ML estimates for known or invented materials (not simulated directly):

Compound & Symmetry & Case & Method & Remark & Result \\
\hline
LaMgCu2Zn2 & P-3m1 & (0001) surface & an ML model of the study of adsorption in HSE06+D4 (starting from r2SCAN's structures) & - & adsorption energy E$_{ads}$ of OH calculated using HSE06 with the D4 dispersion correction -2.18 eV \\
tetragonal InPPd$_{4}$Pt$_{4}$O & P4/mmm & - & ML-r²SCAN & - & elastic shear modulus 49 GPa \\
tetragonal iron nickel germanide (Fe$_{6}$NiGe) & P4$_{2}$22 & Fe/Ni site exchange, charge: 0 & ML-r²SCAN & - & swap energy ΔE$_{swap}$ for two nearby atoms -0.05 eV \\
monoclinic AlLiP$_{2}$O$_{7}$ & C2 & (101)-oriented surface & ML-r2SCAN+U & - & ionization energy 7.81 eV \\
triclinic C$_{7}$H$_{4}$O$_{2}$BrF & P$\bar{1}$ & - & ML-HSE & - & estimated energy band gap 3.91 eV \\
tetragonal intermetallic Mg$_{2}$Ga$_{2}$Mn & P4/mbm & - & ML-r²SCAN & - & Drude plasma frequency 4.99 eV \\
Nd$_{2}$(C$_{2}$H$_{10}$N$_{2}$)(SO$_{4}$)$_{4}$ & P-1, No. 2 & antisite Nd on the H sublattice, optimal growth conditions for forming the defect & ML-r2SCAN with HSE06 band edges & further charges may be stable & defect formation energy E^f for a mid-gap Fermi level 3.82 eV \\
tetragonal thorium tantalum silicide (ThTa$_{2}$Si$_{2}$) & I4/mmm & (001)-oriented surface & ML-r²SCAN & - & work function Φ 2.75 eV \\